Surrogate-model predictions for possibly hypothetical materials:

ML-DFT (r2SCAN) run on Y3AlS6 (Cmc2_1, orthorhombic) finished: hydrostatic bulk modulus = 72 GPa
ML-DFT (r2SCAN) run on RhAl6Si2 (P-62m) finished: hydrostatic bulk modulus = 107 GPa
ML-DFT (r2SCAN) run on YbMg4Sc8 (I4/mmm) finished: hydrostatic bulk modulus = 47 GPa
ML-DFT (r2SCAN) run on CaZnSi2P4 (I-4, tetragonal) finished: hydrostatic bulk modulus = 68 GPa
ML-r2SCAN+U run on Ni10Bi2Mo3RhO26 (P-1, triclinic) finished: hydrostatic bulk modulus = 129 GPa
ML-DFT (r2SCAN) run on Cu2Zn3 (Imma, orthorhombic) finished: hydrostatic bulk modulus = 121 GPa
ML-DFT (r2SCAN) run on Y6TiTe5 (Cmmm) finished: hydrostatic bulk modulus = 62 GPa
ML-DFT (r2SCAN) run on Ba12TiIn3Ga3 (P-6m2, hexagonal) finished: hydrostatic bulk modulus = 18 GPa
ML-DFT (r2SCAN) run on Cr2Rh3W4N3 (I4mm, tetragonal) finished: hydrostatic bulk modulus = 291 GPa
ML-DFT (r2SCAN) run on Mg4Ni2Ga3 (C2/m, monoclinic) finished: hydrostatic bulk modulus = 71 GPa
ML-DFT (r2SCAN) run on NiZnAs (P4_2/mmc, tetragonal) finished: hydrostatic bulk modulus = 121 GPa
ML-DFT (r2SCAN) run on Hf5Mg7Ni35Sn (P3c1, trigonal) finished: hydrostatic bulk modulus = 174 GPa